Machine-learning estimates, not calculations

P-3m1 Ta2C (0001)/Pm-3m ScRh3 (100)
functional: surrogate r²SCAN+rVV10
ideal work of separation: 6.4 J/m2

P6_3mc BeO (0001)B/C2/c CaAl4O7 (100)
functional: surrogate r²SCAN+rVV10
ideal work of separation: 1.81 J/m2

R-3m RbLuO2 (0001)/R-3m RbDyO2 (10-14)
functional: surrogate r²SCAN+rVV10
ideal work of separation: 0.31 J/m2

P6_3/mmc Ru (0001)/I4/mmm Mn2Au (001)
functional: surrogate r²SCAN+rVV10
ideal work of separation: 4.14 J/m2

Fm-3m LaSb (100)/Pm-3m CsHgF3 (100)
functional: surrogate r²SCAN+rVV10
remark: this method failed a lab check: work of separation
ideal work of separation: 2.25 J/m2

Fm-3m K2O (110)/I4_1/amd TiO2 (101)
functional: surrogate r²SCAN+rVV10
ideal work of separation: 1.08 J/m2

I4_1/amd Sn (110)/Fm-3m Pt (100)
functional: surrogate r²SCAN+rVV10
ideal work of separation: 3.77 J/m2

P6_3/mmc Ta3AlC2 (0001)/Fm-3m CaF2 (110)
functional: surrogate r²SCAN+rVV10
remark: this method failed a lab check: work of separation
ideal work of separation: 0.79 J/m2